Estimates for ideal, clean interfaces

{"compound": "P-3m1 Nd₂O₂Se(0001)/Fm-3m SrTe(100)", "method": "estimated r²SCAN+rVV10", "interfacial work of separation [J m-2]": 0.5}
{"compound": "P-62m Pd2Ge(10-10) on P63/mmc InGaO3(10-12)", "method": "estimated r²SCAN+rVV10", "remark": "this method failed a lab check: work of separation", "interfacial work of separation [J m-2]": 2}
{"compound": "Im-3 CoSb3(110) on Fm-3m Mg2Si(110)", "method": "estimated r²SCAN+rVV10", "interfacial work of separation [J m-2]": 1.7}
{"compound": "Ibam Ba2ZnSb2(011) on Pbca ZnAs(100)", "method": "estimated r²SCAN+rVV10", "interfacial work of separation [J m-2]": 0.8}
{"compound": "Fm-3m ScSe(100)/P2₁/c NdS₂(100)", "method": "estimated r²SCAN+rVV10", "remark": "this method failed a lab check: work of separation", "interfacial work of separation [J m-2]": 1.5}
{"compound": "P4/mbm Hf₃Si₂(100)/Fm-3m CdO(100)", "method": "estimated r²SCAN+rVV10", "remark": "this method failed a lab check: work of separation", "interfacial work of separation [J m-2]": 3.1}
{"compound": "Pnnm InS(010)/F-43m CdSe(110)", "method": "estimated r²SCAN+rVV10", "interfacial work of separation [J m-2]": 0.6}
{"compound": "Ga(010) on top of Ta-ended 211 MAX-type Ta₂AlC(0001)", "method": "estimated r²SCAN+rVV10", "remark": "this method has passed no lab check, and failed one on pairs that react", "interfacial work of separation [J m-2]": 3.8}
{"compound": "F-43m AlP(110)/P2₁/m ZrSe₃(001)", "method": "estimated r²SCAN+rVV10", "interfacial work of separation [J m-2]": 0.4}
{"compound": "P6₃/mmc Hf(10-10)/I4/mcm Zr₂Ni(211)", "method": "estimated r²SCAN+rVV10", "interfacial work of separation [J m-2]": 3.9}
{"compound": "P63/mmc Ti2InN(0001) on Fm-3m LiBr(100)", "method": "estimated r²SCAN+rVV10", "remark": "this method failed a lab check: work of separation", "interfacial work of separation [J m-2]": 0.8}
{"compound": "P6₃/mmc Ti₂GaC(10-10)/P6₃/mmc Nb₂AlC(10-10)", "method": "estimated r²SCAN+rVV10", "interfacial work of separation [J m-2]": 4.7}